Surrogate-model predictions

According to ML-estimated HSE06, Ti on the Hf sublattice immediately neighbouring In occupying one Hf site in polar orthorhombic HfO2 has a neutral binding energy of 0.21 eV.